Learned estimates of DFT results for known or invented materials (not calculations):

We ran ML-r2SCAN on Ho5Ir3 [P4/ncc] and found that its modulus of rigidity is 28.7 GPa.

When Co0.59Si0.18Nb0.16Sn0.07 metallic glass is calculated with ML-r2SCAN (remark: a learned potential made the glass), the material density is 8.15 g/cm³.

When a (001) slab of VTe3 [P21/m] is calculated with ML-r2SCAN, the WF is 4.78 eV.

When a Hf(0001)/zinc blende-structured SiC(110) stack is calculated with ML-r2SCAN+rVV10 with HSE06 band edges, the E_c − E_F at the interface is 0.51 eV.

When a HfTe3(001)/ZrS3(001) Schottky contact is calculated with ML-r2SCAN+rVV10 with HSE06 band edges (remark: this method failed a lab check), the E_c − E_F at the interface is 0.51 eV.

We ran ML-r2SCAN+rVV10 on amorphous silicon-hydrogen (77 at.% Si and 23 at.% H, 2.041 g/cc) (remark: a learned potential made the glass) and found that its E_form is 0.23 eV per atom.

When PtTa2Se7 [P6mm] is calculated with ML-r2SCAN, the modulus of rigidity is 17.9 GPa.

We ran ML-r2SCAN+U on tetragonal Ruddlesden–Popper Ni3La4O10 and found that its bulk elastic modulus is 175 GPa.

When ZnRhPtFe [F-43m] is calculated with ML-r2SCAN, the Drude plasma energy ħΩ_p is 5.11 eV.

We ran ML-r2SCAN with HSE06 band edges on a N vacancy (V_N) in MoZnN2 [P63/mmc] (remark: further charges may be stable) and found that its (+/0) defect level above the top of the valence band is 0.32 eV.

When Sr3Te2AsS9 [P1] is calculated with ML-r2SCAN+rVV10, the CBM effective mass is 1.84 m0.

We ran ML-r2SCAN on the (131) surface of Y3AlS6 [Cmc21] and found that its surface energy σ is 0.70 J/m2.

We ran ML-r2SCAN+rVV10 on ordered Mg0.25Cd0.75Br2 [C222] and found that its CBM effective mass is 0.32 m0.

When Mn3TiSi9 [Cmce] is calculated with ML-r2SCAN, the mean linear CTE at 300 K is 8.5 10⁻⁶/K.

We ran ML-r2SCAN on a (110) slab of GaPt5Y2 [I4mm] and found that its r²SCAN adsorption energy of H is -0.66 eV.

We ran ML-HSE06 + SOC on GaAs0.125Sb0.875/In0.1875Al0.8125As0.75Sb0.25 on GaAs(001) (remark: this method failed a lab check) and found that its conduction band offset E_c(In0.1875Al0.8125As0.75Sb0.25) − E_c(GaAs0.125Sb0.875) is -0.12 eV.